Within an ML model of the study of adsorption in HSE06+D4 (starting from r2SCAN+rVV10's structures), the (001) face of HfRu intermetallic (P4/nmm) is found to have an adsorption energy of sulfur from HSE06 with the D4 dispersion correction of -2.9 eV.
Within an ML model of the study of adsorption in HSE06 (starting from r2SCAN's structures), the (001) face of HfP (hafnium phosphide) (I4₁md) is found to have an oxygen adsorption energy calculated with the HSE06 hybrid functional of -2.6 eV.
The (110) face of Co₅Nb₃B₂ (cobalt niobium boride) (P4/mbm) was studied in ML-r2SCAN, where its *CO adsorption energy ΔE from r2SCAN equals -2.7 eV.
Within ML-RPBE, the (0001) surface of Hf25Te52 (P-3) is found to have a CO adsorption energy (RPBE) of -0.2 eV.
The (010) surface of Mg2ZnTeSe2 (Cmm2) was studied in an ML model of the study of adsorption in HSE06+D4 (starting from r2SCAN's structures), where its CO adsorption energy (HSE06+D4) equals -0.5 eV.
Within ML-r2SCAN, the (010) face of Sc₃Hf₂N₄ (scandium hafnium nitride) (C2/m) is found to have a r²SCAN adsorption energy of F of -2.9 eV.
Within ML-RPBE, the (110) face of PtGeAs (Pmn2₁) is found to have an E_ads(C) from RPBE of 3.8 eV.
Within an ML model of the study of adsorption in HSE06+D4 (starting from r2SCAN's structures), the (310) surface of RbPd4Se2 (Cmmm) is found to have an adsorption energy of hydrogen from HSE06 with the D4 dispersion correction of -0.4 eV.
Within an ML model of the study of adsorption in HSE06+D4 (starting from r2SCAN's structures), the (105) face of Lu₂RhAl₄Ge₂ (lutetium rhodium aluminum germanide) (I4/mmm) is found to have a CO adsorption energy (HSE06+D4) of -1.5 eV.
The (001) face of SiFe₂₄Zn₇ (Cm) was studied in ML-RPBE, where its E_ads(O) from RPBE equals -0.2 eV.
The (110) face of In₂Se₂Te (I4₁md) was studied in an ML model of the study of adsorption in HSE06+D4 (starting from r2SCAN+rVV10's structures), where its CO adsorption energy (HSE06+D4) equals -0.4 eV.
Within an ML model of the study of adsorption in HSE06+D4 (starting from r2SCAN's structures), the (202̄1) face of ordered AsTe₀.₂₅S₁.₇₅ (P3̄m1) is found to have an adsorption energy of hydrogen from HSE06 with the D4 dispersion correction of 0.1 eV.
The (201) surface of MgGa6 (P4/nbm) was studied in ML-RPBE, where its E_ads(H) from RPBE equals 0.2 eV.
The (100) face of TaMn intermetallic (P2₁) was studied in ML-r2SCAN, where its *NH₂ adsorption energy ΔE from r2SCAN equals -1.4 eV.
The (001) face of MgCoFeO₄ (magnesium cobalt iron oxide) (Imma) was studied in ML-RPBE, where its E_ads(H) from RPBE equals -1.3 eV.
The (010) face of Mg₄V₆Mo₆AlGeC₉ (Cm) was studied in ML-RPBE, where its E_ads(O) from RPBE equals -1.8 eV.